Estimated by a model fitted to DFT

Q: What does ML-estimated HSE06 give for a nearest-neighbor pair of a Na_i interstitial and an extra, interstitial H atom in monoclinic HfO2?
A: The binding energy (positive if they attract) (H_i(-1) + Na_i(+1) → H_i–Na_i(0)) is 0.54 eV.

Q: What does surrogate HSE06 give for the nearest-neighbour pair of Ge on the Si sublattice and an interstitial Mn atom in diamond cubic Si?
A: The binding energy (positive if they attract) (Fermi level at the valence band's top) is -0.01 eV.

Q: What does estimated HSE06 give for the N_C-Si_C complex in diamond (C)?
A: The neutral-state association energy is 1 eV.

Q: What does ML-HSE06 give for As on the P site next to substitutional Li on the In sublattice in zinc-blende InP?
A: The binding energy (positive if they attract) (As_P(0) + Li_In(0) + h⁺ → As_P–Li_In(+1)) is 0.59 eV.

Task: estimate the surrogate HSE06 result for Zn on the Ge sublattice as a nearest neighbour of Si on the Ge sublattice in germanium.
Answer: fixed-charge binding energy (q = -2) -0.05 eV

Q: What does surrogate HSE06 give for the 1NN complex of Sn on the Al sublattice with the Y-on-Al substitution in wurtzite AlN?
A: The binding energy (positive if they attract) (Fermi level at mid-gap) is -0.02 eV.

Q: What does ML-estimated HSE06 give for the As_Si-N_i complex in SiGe, ordered as zinc blende (the real alloy is random)?
A: The reaction energy gain for As_Si(+1) + N_i(0) → As_Si–N_i(+1) is 0.14 eV.

Q: What does ML-predicted HSE06 give for the Mg_Zr-Nb_Zr complex in monoclinic ZrO2?
A: The binding energy (Fermi level at the conduction band's bottom) is -0.3 eV.

Task: estimate the ML-HSE06 result for the O_As substitutional defect paired with an extra Co atom between lattice sites at nearest-neighbour distance in In0.5Ga0.5As, with In and Ga in alternate (001) planes (the real alloy is mostly random).
Answer: Fermi-level-dependent binding energy at the conduction band's bottom 0.16 eV

Q: What does ML-HSE06 give for interstitial Cu paired with B substituting for Ga at nearest-neighbour distance in wurtzite GaN?
A: The binding energy (positive if they attract) (between neutral defects) is 0.83 eV.

Q: What does ML-estimated HSE06 give for substitutional Al on the C site and the Mn_i defect side by side in 4H-SiC?
A: The binding energy (positive if they attract) (Fermi level at the conduction band's bottom) is 0.49 eV.

Q: What does ML-HSE06 give for Ga on Ge's site next to Sn on Ge's site in rutile GeO2?
A: The binding energy (positive if they attract) (Fermi level at mid-gap) is -0.03 eV.